Learned estimates of DFT results for materials that may not exist (not first-principles results):

Crystal	Functional	Remark	Material density [g/cm³]
amorphous Cu79Co11Nb10	ML-r2SCAN	a learned potential made the glass	8.91
amorphous Zr0.63Ga0.37O0.984N0.554	ML-r2SCAN+rVV10	a learned potential made the glass	5.46
amorphous 68.5SiO2–22.8MgO–8.7Al2O3 (mol%)	ML-r2SCAN+rVV10	a learned potential made the glass	2.53
amorphous Lu25Ge7P2Se66	ML-r2SCAN+rVV10	a learned potential made the glass	6.43
amorphous Hf0.89Al0.11O0.797N0.766	ML-r2SCAN+rVV10	a learned potential made the glass	9.56
amorphous 68.2Ga2O3–13.6Al2O3–18.2ZnO (mol%)	ML-r2SCAN+rVV10	a learned potential made the glass	4.95
amorphous Ge31S47Te22	ML-r2SCAN+rVV10	a learned potential made the glass	3.64
amorphous Si16Sb13Te71	ML-r2SCAN+rVV10	a learned potential made the glass	5.13
amorphous Fe90B4Co6	ML-r2SCAN	a learned potential made the glass	7.63
amorphous Ge9Se60S31	ML-r2SCAN+rVV10	a learned potential made the glass	3.53
amorphous La42B32Nb26 oxide	ML-r2SCAN+rVV10	a learned potential made the glass	5.01
amorphous N47B19Ta16Fe18	ML-r2SCAN	a learned potential made the glass	7.55
amorphous Ca68Mn32 oxide	ML-r2SCAN+rVV10	a learned potential made the glass	3.79
amorphous 83.3ZrO2–12.5TiO2–4.2P2O5 (mol%)	ML-r2SCAN+rVV10	a learned potential made the glass	5.06
amorphous Zn64S21Hf15 oxide	ML-r2SCAN+rVV10	a learned potential made the glass	5.58
amorphous 49GeO2–38SiO2–13ZrO2 (mol%)	ML-r2SCAN+rVV10	a learned potential made the glass	3.27